Estimates, from a fitted model

Hint: Fe2Pb2O7 has an ML-estimated high-frequency dielectric constant of 6.2.
Hint: Sr3Pb2Se4O15 has an ML-estimated high-frequency dielectric constant of 3.44.